## monoclinic HgCd4O5(131) surface [No. 12]
ML-PBEsol results
work function φ: 4.9 eV

## orthorhombic TeAuGa2 [No. 63], neutral gold vacancy, Au-rich
ML-r2SCAN results
energy of formation: 1.0 eV

## monoclinic Nb3InBi(12-1) surface [No. 11]
ML-RPBE results
hydrogen adsorption energy calculated with the RPBE functional: -0.7 eV

## orthorhombic Sr4Nb2O9 [No. 71]
ML-r2SCAN results
G: 56 GPa

## Fd-3m Gd2Ti2O7(110) on I-42d CuInSe2(110)
ML-r2SCAN+rVV10 with HSE06 band edges results
remark: 4f levels left out
valence-band offset (Gd2Ti2O7 minus CuInSe2): -2.8 eV

## monoclinic LaV3O9 [No. 12], oxygen vacancy
ML-HSE06 results
remark: further charges may be stable
(+1/0) defect level above the top of the valence band: 3.6 eV

## orthorhombic K2Rb3Mn5S20(100) surface [No. 19], from the bulk band edges
ML-r2SCAN results
valence band maximum below the vacuum level: 4.8 eV

## orthorhombic Mn5As4 [No. 36]
ML-r2SCAN results
plasma energy: 2.1 eV

## monoclinic MgFe2Sb12Ir(401) surface [No. 12]
ML-r2SCAN results
S adsorption energy (r2SCAN): -0.8 eV

## monoclinic LaTaO4 [No. 14], nitrogen substitutional on oxygen
ML-r2SCAN with HSE06 band edges results
remark: further charges may be stable
(+1/0) defect level above the top of the valence band: 1.9 eV

## monoclinic Y10Nb2Zn8GeC3(101) surface [No. 15]
ML-r2SCAN results
work function φ: 3.3 eV

## monoclinic Rb3Y2UTe6 [No. 12]
ML-r2SCAN+rVV10 results
CBM effective mass: 0.5 m₀

## tetragonal Sb2O5 [No. 87]
ML-HSE06 results
predicted band gap: 2.7 eV

## β-AlxIn1−xGaO3 (x = 0.75)/β-(AlxGa1−x)2O3 (x = 0.75) heterojunction on β-Al0.25Ga1.75O3(001)
an ML model of a dielectric-dependent hybrid with spin–orbit coupling results
remark: this method failed a lab check
valence-band offset (β-Al0.75In0.25GaO3 minus β-Al1.5Ga0.5O3): 0.3 eV

## Tl4Cu6O5 [P31c]
ML-r2SCAN+U and PBEsol+U results
high-frequency relative permittivity: 7.9

## trigonal HgC6As [No. 143]
ML-r2SCAN results
predicted band gap: 0.0 eV